TiPd2 (space group Immm)
functional: ML-r²SCAN
ε″ (interband, 0.5 eV): 34.6

Ag3Ir4O14 (space group R-3m), neutral O vacancy
functional: ML-r²SCAN
net moment change per monovacancy (ΔM_vac): 0.013 Bohr magnetons

monoclinic C12P12Br2CdN2 (space group No. 5)
functional: ML-r2SCAN + spin-orbit coupling
spin-orbit-induced spin splitting in the conduction band: 0.2 meV

CaPt4Sn12 (space group Im-3)
functional: ML-r²SCAN
intensity reflection coefficient at 450 nm: 59.4 %

orthorhombic Ga6RuMn (space group No. 65)
functional: ML-r²SCAN
vibrational Helmholtz energy A_vib at 298 K: -26 meV/atom

monoclinic Ga5Ir2La4 (space group No. 10)
functional: ML-r²SCAN
DOS(EF): 0.63 per eV per atom

rhombohedral AlAsP2O8 (space group No. 148)
functional: ML-r2SCAN+U
predicted energy gap including spin-orbit interaction: 4.53 eV

tetragonal Pt9CuIn4Y4Se2 (space group No. 127)
functional: ML-r²SCAN
electrical resistivity times electron mean free path (ρ·λ) for transport along the best axis: 15.5 ×10⁻¹⁶ Ω m²

triclinic C11H12O5N2 (space group No. 1)
functional: ML-r2SCAN+U and HSE06
highest infrared intensity among the vibrational modes: 2768 km/mol

tetragonal AlNi2Fe7 (space group No. 123)
functional: ML-r²SCAN
ε″ (interband, 5 eV): 6.11

monoclinic Pd3Ni12ZnAl4Sc10La2 (space group No. 8)
functional: ML-PBEsol
lowest energy among non-FM spin configurations, referenced to FM: 1 meV per magnetic atom

orthorhombic CuSr3As4 (space group No. 71)
functional: ML-r2SCAN+rVV10
ε″ (interband, 1.5 eV): 6.22

monoclinic WSr3O6 (space group No. 15)
functional: ML-HSE06
refractive index: 1.92

Ba2Sr6PdAl (space group Fm-3m)
functional: ML-r²SCAN
electronic density of states at the Fermi level N(EF): 0.694 per eV per atom

tetragonal Ta7HfSr6O24 (space group No. 83)
functional: ML-r²SCAN
θD: 505 K

orthorhombic MoY2 (space group No. 69)
functional: ML-r²SCAN
electronic density of states at the Fermi level N(EF): 0.88 per eV per atom